Cs$_2$RbCo$_2$O$_7$ (space group Immm) by ML-r2SCAN meta-GGA -> m$_e$* 13.1 m_e